Throughout this document, values are a machine-learned model's estimates of what the named functional would produce, not calculations or measurements. Some random noise has been added.

The short answer is that the surrogate HSE06 pairing energy (isolated neutral defects minus neutral pair, positive if bound) for the Fe_Si substitutional defect directly beside Hf at an interstitial site in silicon is 2.70 eV.
Based on surrogate HSE06, the neutral complex binding energy for substitutional Ru on the Ge site as a nearest neighbour of the Sc-on-Ge substitution in SiGe, ordered as zinc blende (the real alloy is random) is estimated at 0.7 eV.
Here the neutral-interstitial binding energy for a cluster of four N substituted next to a vacancy in germanium with an interstitial Ag atom attached is given by surrogate HSE06 as 2.20 eV.
If you need the stepwise interstitial binding energy for the dopant-decorated vacancy Te3V in silicon after capturing a single N interstitial (remark: all defects neutral), surrogate HSE06 gives 1.5 eV.
